Neural-network predictions for possibly hypothetical materials.

Task: estimate the ML-r²SCAN+U result for Ni<sub>3</sub>Cd<sub>4</sub>Zn<sub>2</sub>Te<sub>3</sub>O<sub>18</sub> (space group No. 15).
Answer: hydrostatic pressure coefficient of the energy gap 21 meV/GPa